Predictions of a model fitted to DFT (not first-principles results)

sodium calcium telluride (Na2CaTe) (#139)
functional: ML-r²SCAN+rVV10
elastic constant (C33): 33 GPa